A fitted model's guesses for materials that may not exist (not calculations).

| Crystal | Space group | Case | Method | Valence band maximum below the vacuum level [eV] |
|---|---|---|---|---|
| orthorhombic Ca₃(SO₄)₂(SeO₄) | Cmcm, orthorhombic | (010)-oriented surface | ML-DFT-r2SCAN | 7.52 |
| monoclinic CsAuCl₄ | C2/c, monoclinic | (101̄)-oriented surface | ML-r²SCAN+rVV10 | 7.34 |
| monoclinic ZnFe₄O₆(OH)₂ | P2₁, monoclinic | (100)-oriented surface | ML-DFT-r2SCAN | 5.50 |
| orthorhombic Ca₂RhInO₅ | Ima2, orthorhombic | (010)-oriented surface | ML-DFT-r2SCAN | 5.02 |
| orthorhombic CsRbCaO₂ | Pbcn, orthorhombic | (210)-oriented surface | ML-DFT-r2SCAN | 2.44 |
| triclinic Ga₄GeSb₂Te | P1̄, triclinic | (011̄)-oriented surface | ML-r²SCAN+rVV10 | 4.81 |
| triclinic InVMoO₇ | P1̄, triclinic | (010)-oriented surface | ML-r²SCAN+U | 7.99 |
| orthorhombic CrSb₂O₆ | Pnma, orthorhombic | (201)-oriented surface | ML-DFT-r2SCAN | 5.70 |
| orthorhombic Na₂SnSe₂S | Cmc2₁, orthorhombic | (100)-oriented surface | ML-r²SCAN+rVV10 | 5.37 |
| rhombohedral Mg₂SiTa₂O₉ | R3c, rhombohedral | (112̄0)-oriented surface | ML-DFT-r2SCAN | 7.49 |
| tetragonal V₂Sn₁₀Mo₃O₂₄ | I4, tetragonal | (101)-oriented surface | ML-DFT-r2SCAN | 5.38 |
| K2Zr2O5 | Pnna | (010) surface | ML-DFT-r2SCAN | 4.23 |
| tetragonal Ba₄P₂Se | I4̄2d, tetragonal | (101)-oriented surface | ML-r²SCAN+rVV10 | 2.92 |
| KCdP | P4/nmm | (201) surface | ML-DFT-r2SCAN | 3.00 |
| monoclinic Ba₇Mo₄O₁₉ | C2/m, monoclinic | (100)-oriented surface | ML-r²SCAN+rVV10 | 5.54 |
| trigonal Rb₂BaPb₂US₉ | P3̄c1, trigonal | (0001)-oriented surface | ML-DFT-r2SCAN | 4.29 |
| monoclinic SrMnBiSbO₈ | C2/m, monoclinic | (111̄)-oriented surface | ML-r²SCAN+U+rVV10 | 6.57 |
| Fr4KF5 | I4/m | (310) surface | ML-DFT-r2SCAN | 5.14 |
| trigonal RbBaTiTaO₆ | P3m1, trigonal | (112̄0)-oriented surface | ML-r²SCAN+rVV10 | 6.20 |
| monoclinic Zn₄MnSe₅ | Cm, monoclinic | (001)-oriented surface | ML-r²SCAN+rVV10 | 5.80 |
| monoclinic Fe₂Si₂O₇ | P2₁/c, monoclinic | (100)-oriented surface | ML-r²SCAN+rVV10 | 7.87 |
| triclinic FeV₂S₄ | P1, triclinic | (111̄)-oriented surface | ML-r²SCAN+rVV10 | 5.37 |
| Cs3NaCd2Cl8 | P1 | (011) surface | ML-r²SCAN+rVV10 | 6.65 |
| tetragonal LaOSe | I4₁/acd, tetragonal | (112)-oriented surface | ML-DFT-r2SCAN | 4.00 |